CuMg2F8 [P-1] by ML-HSE06 => estimated direct gap E_g^dir 2.42 eV
ZnAl2SnO6 [P-1] by ML-HSE06 => estimated direct gap E_g^dir 4.42 eV
KAcSnS3 [P2_1/m] by ML-r2SCAN+rVV10 => estimated direct gap E_g^dir 1.71 eV
ScZr2GeP2S12Cl [P-1] by ML-HSE06 => estimated direct gap E_g^dir 2.64 eV
Cs6Mg3Cu4Bi10Te2S21 [Pnnm] by ML-r2SCAN+rVV10 => estimated direct gap E_g^dir 0.98 eV
Tl2NpPuSe4 [P2/m] by ML-HSE06 => estimated direct gap E_g^dir 1.59 eV
Ba2ScCrO6 [C2/m] by ML-r2SCAN+U => estimated direct gap E_g^dir 0.28 eV
BaPbIn2Ti8N14 [P3] by ML-r2SCAN => estimated direct gap E_g^dir 1.21 eV
Al3WN5 [P2_1] by ML-r2SCAN => estimated direct gap E_g^dir 2.48 eV
NaHfF5 [C2/c] by ML-r2SCAN => estimated direct gap E_g^dir 7.67 eV
FrAuI2 [P63/mmc] by ML-HSE06+D3 => estimated direct gap E_g^dir 3.54 eV
K4Cr4Te7Se [P3m1] by ML-HSE06 => estimated direct gap E_g^dir 0.90 eV